## TiInBrN2 in P-1, Br interstitial
ML-r²SCAN+rVV10 with HSE06 band edges results
remark: further charges may be stable
transition level above valence band (0/-1): 1.18 eV

## SrBa2As2 in P-3m1, Mg substitutional on Sr
ML-HSE06 results
remark: further charges may be stable
transition level above valence band (0/-1): 1.62 eV

## Zn3MoN4 in Pmn21, interstitial N
ML-r²SCAN with HSE06 band edges results
remark: further charges may be stable
transition level above valence band (0/-1): 2.18 eV

## K2La2Si2PdSe10 in P2/c, N substitutional on Se
ML-r²SCAN+rVV10 with HSE06 band edges results
remark: further charges may be stable
transition level above valence band (0/-1): 0.52 eV